- Rh with Sr in solid solution (500 K): ML-r²SCAN free energy of solute segregation to grain boundaries -1.86 eV
- Pd with Hg in solid solution (650 K): ML-r²SCAN free energy of solute segregation to grain boundaries -0.23 eV
- V in Co at 550 K: ML-r²SCAN free energy of solute segregation to grain boundaries -0.18 eV
- Ta with Na in solid solution (600 K): ML-r²SCAN free energy of solute segregation to grain boundaries -1.02 eV